# Estimates from a network trained on simulations for real and hypothetical materials (not first-principles results)

## InP0.5625As0.4375/In0.25Al0.4375Ga0.3125As0.25P0.3125Sb0.4375 interface on GaAs0.625Sb0.375(110)
ML-HSE06 with spin–orbit coupling results
remark: this method failed a lab check
conduction band offset of the second layer with respect to the first layer: 0.7 eV

## Ga0.5625In0.4375P/InP interface on GaAs(001)
ML-HSE06 with spin–orbit coupling results
remark: this method failed a lab check
conduction band offset of the second layer with respect to the first layer: -0.4 eV

## In0.1875Al0.0625Ga0.75As/Al0.5Ga0.5As0.75P0.25 on GaAs0.4375P0.5625(001)
ML-HSE06 with spin–orbit coupling results
remark: this method failed a lab check
conduction band offset of the second layer with respect to the first layer: 0.2 eV

## In0.5Al0.25Ga0.25As/In0.4375Ga0.5625As0.8125P0.1875 interface on GaP(001)
ML-HSE06 with spin–orbit coupling results
remark: this method failed a lab check
conduction band offset of the second layer with respect to the first layer: 0.0 eV